1. Zr4Ta6V8Cr4Si3 (P21/c), (11-3) surface: ML-r2SCAN work function Φ 3.87 eV
2. GaBi7Ag8K8F40 (P-1): ML-HSEsol ΔEf -2.30 eV atom⁻¹
3. I-43m Li3NbO4(100) on I41/a CaWO4(112): ML-r²SCAN+rVV10 with HSE06 band edges valence band offset (Li3NbO4 relative to CaWO4) 0.52 eV
4. Sc2CF2 (P-3m1), Zr on Sc's site: ML-r²SCAN+rVV10 with HSE06 band edges (remark: further charges may be stable) donor level (+/0) above Ev 1.80 eV
5. CrTi3C (Cmcm): ML-r2SCAN shear modulus μ 74 GPa
6. ordered Al0.125Ga0.875As (F-43m), Ga and Al on each other's sites, charge: 0: ML-r2SCAN total energy change on exchanging the positions of two nearby atoms -0.11 eV
7. SnMgAg2Te4 (I-42m): ML-r²SCAN+rVV10 (remark: without LO-TO splitting) highest phonon wavenumber at q = 0 (without LO–TO splitting) 245 cm-1
8. Pb(111) on ThO2(110) (fluorite structure): ML-r²SCAN+rVV10 (remark: this method failed a lab check) work of separation 0.62 J/m^2
9. iridium (Ir) (Fm-3m), dilute Ba solute: ML-r2SCAN solution energy relative to the elemental solute 5.51 eV
10. interface of As0.09375Sn0.90625 with SiSn (Sn fraction 0.125) (substrate: Al0.3125Ga0.6875P(001)): ML-HSE06 + SOC (remark: this method failed a lab check) conduction band offset (Si0.875Sn0.125 relative to As0.09375Sn0.90625) -0.10 eV
11. HfBOxNy glass (Hf:B = 93:7, O:N = 58:42): ML-r²SCAN+rVV10 (remark: a learned potential made the glass) tensile modulus 161 GPa
12. Ga0.06Se0.94 glass: ML-r²SCAN with HSE06's shift (remark: a learned potential made the glass; this method failed a lab check) estimated Tauc bandgap Eg 1.39 eV
13. Sr2CrRuO6 (Cmc21), Ru on O's site: ML-r²SCAN with HSE06 band edges (remark: further charges may be stable) donor level (+/0) above Ev 1.29 eV
14. Li5H4F(01-12) surface (R-3m): ML-r2SCAN ionisation energy 4.66 eV
15. Ni2CaAsPO8 (R-3): ML-r²SCAN+U bulk elastic modulus 119 GPa
16. W2MoAl (Ama2): ML-r2SCAN shear modulus μ 147 GPa
17. SnTl3Ba2 (Cm): ML-r2SCAN shear modulus μ 14.1 GPa
18. Fm-3m Pt(100) on Fm-3m KF(100): ML-r²SCAN+rVV10 (remark: this method failed a lab check) work of separation 0.46 J/m^2
19. CrLiS2O8 (P-1): ML-r²SCAN+U (remark: without LO-TO splitting) highest phonon wavenumber at q = 0 (without LO–TO splitting) 1277 cm-1
20. ZrS (I41md), (110) surface: ML-r²SCAN+rVV10 surface energy σ 1.96 J/m^2
21. Zn3Mg2SeS4 (I-4m2), N-on-S substitution (N_S): ML-r²SCAN with HSE06 band edges (remark: further charges may be stable) acceptor level (0/-) above Ev 0.75 eV
22. PbPtGeO6 (P-31c): ML-HSE06 estimated band gap 1.23 eV
23. SnCoTm (Pnma): ML-r2SCAN ΔEf -0.48 eV atom⁻¹
24. TiIn2CdO6 (R3): ML-r2SCAN electronic dielectric constant 4.85